Machine-learning estimates, not calculations

Compound, Method, Remark, Work of separation W_sep [J m⁻²]
face-centered cubic platinum (111)/orthorhombic Cu2SnTe3 (121) stack, surrogate r2SCAN+rVV10, -, 2.4
orthorhombic zinc monoantimonide (100)/B1 lithium fluoride (100) stack, surrogate r2SCAN+rVV10, -, 0.13
tantalum nitride (11-20) (P-6m2)/rhombohedral nickel subsulfide (01-12) stack, surrogate r2SCAN+rVV10, -, 3.61
cubic BaMoO3 (100)/cubic niobium carbide (100) stack, surrogate r2SCAN+rVV10, -, 1.56
I4/mmm Gd2BiO2(101) on R-3m KHoS2(0001), surrogate r2SCAN+rVV10, this method failed a lab check: work of separation, 0.96
Cmcm YGe(001) on P63/mcm Sc5Ge3(10-10), surrogate r2SCAN+rVV10, -, 2.27
V(110) on IrO2(101) (rutile structure), surrogate r2SCAN+rVV10, "this method has passed no lab check, and failed one on pairs that react", 6.3
I4/mmm TiAl3(001) on Fm-3m TaC(100), surrogate r2SCAN+rVV10, -, 2.72
tetragonal Ti4O5 (101)/orthorhombic zirconium pentatelluride (010) stack, surrogate r2SCAN+rVV10, -, 1.59
Fm-3m Ni(100) on P42/mnm SnO2(100), surrogate r2SCAN+rVV10, this method failed a lab check: work of separation, 2.01
cubic ZrMo2 (111)/cubic yttrium dodecaboride (111) stack, surrogate r2SCAN+rVV10, -, 7.62
P63/mmc Ta2AlC(0001) on Im-3m Cr(111), surrogate r2SCAN+rVV10, -, 4.01
tetragonal CoPt (001)/orthorhombic thallium fluoride (100) stack, surrogate r2SCAN+rVV10, this method failed a lab check: work of separation, 0.98
rhombohedral zinc metatitanate (0001)/cubic boron nitride (111)A stack, surrogate r2SCAN+rVV10, -, 2.82
orthorhombic hafnium pentatelluride (010)/cubic mercuric fluoride (111) stack, surrogate r2SCAN+rVV10, this method failed a lab check: work of separation, 0.44
cubic niobium carbide (100)/monoclinic Ir4Si5 (001) stack, surrogate r2SCAN+rVV10, -, 2.54
full-Heusler Co2FeAl (100)/tetragonal KGa3 (112) stack, surrogate r2SCAN+rVV10, this method failed a lab check: work of separation, 2.91
I4/m Hf5Te4(110) on P63/mmc Pm(0001), surrogate r2SCAN+rVV10, -, 1.76
Immm V3B4(001) on Fm-3m LiF(100), surrogate r2SCAN+rVV10, this method failed a lab check: work of separation, 0.56
body-centered cubic molybdenum (110)/orthorhombic cobalt digermanide (111) stack, surrogate r2SCAN+rVV10, -, 3.61
cubic AuZn (100)/cubic LiZn (100) stack, surrogate r2SCAN+rVV10, -, 2.81
orthorhombic ScAlN2 (010) [wurtzite (10-10)]/orthorhombic bismuth niobate (010) stack, surrogate r2SCAN+rVV10, -, 1.73
cubic Ba3SnO (100)/cubic Laves phase YRh2 (110) stack, surrogate r2SCAN+rVV10, -, 2.32
Pnma NiSi(111) on P-6m2 TaN(10-11), surrogate r2SCAN+rVV10, -, 3.96
tetragonal FeNi (101)/cubic calcium oxide (100) stack, surrogate r2SCAN+rVV10, this method failed a lab check: work of separation, 1.14
cubic ScPt3 (100)/monoclinic Ni3Sn4 (100) stack, surrogate r2SCAN+rVV10, -, 3.41
Pnnm CuSe2(010) on R-3c Fe2O3(01-12), surrogate r2SCAN+rVV10, this method failed a lab check: work of separation, 0.63
olivine-type beryllium aluminate (100)/tetragonal BST50 (110) [perovskite (100)] stack, surrogate r2SCAN+rVV10, -, 1.99
cubic MgPd (111)/orthorhombic tin monosulfide (100) stack, surrogate r2SCAN+rVV10, this method failed a lab check: work of separation, 1.42
tetragonal bismuth oxyselenide (112)/anticotunnite cesium sulfide (100) stack, surrogate r2SCAN+rVV10, -, 0.55
P4/nmm LaCuOS(102) on F-43m CdS(110), surrogate r2SCAN+rVV10, -, 0.82
body-centered cubic potassium (110)/cubic hafnium dodecaboride (111) stack, surrogate r2SCAN+rVV10, -, 1.71